Task: estimate the ML-r2SCAN result for a-Y-Al-Ta-Si-O (cation ratio Y:Al:Ta:Si = 43:30:19:8) (remark: a learned potential made the glass).
Answer: estimated band gap including tail states 4.2 eV